- BiPO4 (space group I41/amd, No. 141), vacant Bi site (Va_Bi), in the growth that favours it most: ML-r²SCAN with HSE06 band edges (remark: further charges may be stable) defect formation energy E^f for a mid-gap Fermi level 1.0 eV
- Ag2MgGeSe3S (space group Cm), Ag vacancy, in the growth that favours it most: ML-r²SCAN with HSE06 band edges (remark: further charges may be stable) defect formation energy E^f for a mid-gap Fermi level 0.2 eV
- ordered CuInTe1.5S0.5 (space group C2, No. 5), Sr substitutional on Te (Sr_Te), in the growth that favours it most: ML-r²SCAN+rVV10 with HSE06 band edges (remark: further charges may be stable) defect formation energy E^f for a mid-gap Fermi level 2.8 eV
- brunogeierite (Fe2GeO4), F substitutional on O (F_O), in the growth that favours it most: ML-r²SCAN with HSE06 band edges (remark: further charges may be stable) defect formation energy E^f for a mid-gap Fermi level 1.2 eV
- tetragonal beta-Bi2O3, Sn substitutional on Bi (Sn_Bi), in the growth that favours it most: ML-r²SCAN with HSE06 band edges (remark: further charges may be stable) defect formation energy E^f for a mid-gap Fermi level 1.0 eV
- BaAg2GeSe4 (space group I222, No. 23), As substitutional on Se (As_Se), in the growth that favours it most: ML-r²SCAN+rVV10 with HSE06 band edges (remark: further charges may be stable) defect formation energy E^f for a mid-gap Fermi level 0.5 eV
- Y3Cr2CoSe9 (space group P-1, No. 2), Cr self-interstitial (Cr_i), in the growth that favours it most: ML-r²SCAN with HSE06 band edges (remark: further charges may be stable) defect formation energy E^f for a mid-gap Fermi level 1.1 eV
- PbZn16Ti7O32 (space group C2/m, No. 12), Ta substitutional on Zn (Ta_Zn), in the growth that favours it most: ML-r²SCAN with HSE06 band edges (remark: further charges may be stable) defect formation energy E^f for a mid-gap Fermi level -0.5 eV
- CdIn4As4S (space group R3m, No. 160), Ag substitutional on Cd (Ag_Cd), in the growth that favours it most: ML-r²SCAN+rVV10 with HSE06 band edges (remark: further charges may be stable) defect formation energy E^f for a mid-gap Fermi level 0.7 eV
- SnSe2 (space group Ibam, No. 72), O substitutional on Se (O_Se), in the growth that favours it most: ML-r²SCAN+rVV10 with HSE06 band edges (remark: further charges may be stable) defect formation energy E^f for a mid-gap Fermi level 0.7 eV
- Ag2MgSiTe4 (space group I-42m), Cu on Mg's site: an ML model of the study of a defect (r²SCAN+rVV10, against HSE06's band edges) (remark: further charges may be stable) defect formation energy E_f (E_F at midgap, most favorable chemical potentials) 0.0 eV
- CuInAsSe4 (space group I-4), interstitial C: an ML model of the study of a defect (r²SCAN, against HSE06's band edges) (remark: further charges may be stable) defect formation energy E_f (E_F at midgap, most favorable chemical potentials) 3.1 eV